However they are worded, all statements below give machine-learned estimates of the named method's results, not calculations or measurements. Some random noise has been added.

Using ML-estimated r2SCAN, we find that the relaxed work of separation for Nb(110) bonded to SrO-ended SrTiO3(001) with boron impurities at 1.1e15 cm⁻² in between (remark: not checked against measurements) is 1.5 J/m².
[ML-estimated r2SCAN] The separation energy per unit area (after relaxation, impurity kept on the side that minimizes the energy) for an interface holding oxygen impurities at 7.6e14 cm⁻² between Pb(001) and TaN-ended ε-TaN-structured TaN(11-21) (remark: not checked against measurements) is about 0.23 J/m².
Using ML-estimated r2SCAN, we find that the work of adhesion (energy per area to part the interface into relaxed surfaces, leaving the impurity where the energy is lower) for the Co(0001)/PdCoO2(01-12) junction incorporating 7.3 atoms/nm² of fluorine (remark: not checked against measurements) is 0.60 J/m².
Note on the interface between Os(0001) and C-ended WC(0001) containing titanium at a coverage of 1/3 ML (remark: not checked against measurements): work of separation (relaxed, with the impurity staying on whichever surface gives the lower energy) with ML-estimated r2SCAN is 2.5 J/m².
Checked the ML-estimated r2SCAN interfacial work of separation (both surfaces relaxed, impurity retained by the one that binds it more strongly) for V(110) bonded to K-ended KMgF3(001) with manganese at a coverage of 0.50 ML in between (remark: not checked against measurements) and got about 0.4 J/m².
With the ML-estimated r²SCAN+rVV10 functional, the relaxed work of adhesion for Al(111) bonded to LaB6(111) with sulfur at a coverage of 2/3 ML in between (remark: this method has passed no lab check, and failed one on pairs that react) works out to about 0.62 J/m².
We consider the Cr(110)/VC(001) interface with chlorine impurities at 1.3e15 cm⁻² (remark: not checked against measurements), for which the ML-estimated r2SCAN work of separation (relaxed separated slabs minus the joined interface, per unit area, with the impurity on its preferred side) is 0.4 J/m².
When the RuAl(110)/TaB(111) junction incorporating zirconium at a dose of 1.4e15 cm^-2 (remark: not checked against measurements) is treated with ML-estimated r2SCAN, the work of adhesion (energy per area to part the interface into relaxed surfaces, leaving the impurity where the energy is lower) is 3.4 J/m².
Question: For a film of Ag(111) on Mo-ended Mo2B(001) with 9.8 atoms of nitrogen per square nanometre at the interface (remark: not checked against measurements), what is the relaxed interfacial work of separation in ML-estimated r2SCAN? Answer: 0.9 J/m².
If ML-estimated r²SCAN+rVV10 is used for an interface holding 2/3 ML of boron between RuAl(110) and LaAlO3(10-14) (remark: this method failed a lab check: a work of adhesion's change between two substrates), the resulting interfacial work of separation is about 2.1 J/m².
When Ta(110) on AlF3(10-10) with hydrogen at a coverage of 0.75 ML where the two meet (remark: this method failed a lab check: a work of adhesion's change between two substrates) is treated with ML-estimated r²SCAN+rVV10, the relaxed film-substrate work of separation is 0.7 J/m².
Checked the ML-estimated r²SCAN+rVV10 work of separation (relaxed, with the impurity staying on whichever surface gives the lower energy) for Fe(110) on SrF2(111) with boron at a dose of 4.6e14 cm^-2 trapped beneath the film (remark: this method failed a lab check: a work of adhesion's change between two substrates) and got 0.6 J/m².
The table lists the ML-estimated r²SCAN+rVV10 relaxed work of separation (impurity left on the energetically preferred surface) for a film of Au(001) on LiTaO3(10-10) with oxygen at 1/4 monolayer coverage at the interface (remark: this method failed a lab check: a work of adhesion's change between two substrates) as 1.08 J/m².
Density functional theory with ML-estimated r²SCAN+rVV10 puts the work of separation for a layer of Pt(111) on a substrate of Ga-ended Ti2GaC(0001) with 12.3 atoms of fluorine per square nanometre sandwiched between them (remark: this method has passed no lab check, and failed one on pairs that react) at 2.5 J/m².
For an interface holding 7.7e14 atoms/cm² of hydrogen between Ta(110) and tetragonal zirconia-structured ZrO2(001) (remark: not checked against measurements), we find the ML-estimated r2SCAN separation energy per unit area (after relaxation, impurity kept on the side that minimizes the energy) to be 1.2 J/m².
Question: For the W(110)/quartz-structured SiO2(0001) junction incorporating an amount of chromium equivalent to 0.18 ML (remark: this method failed a lab check: a work of adhesion's change between two substrates), what is the relaxed interfacial work of separation in ML-estimated r²SCAN+rVV10? Answer: 0.4 J/m².
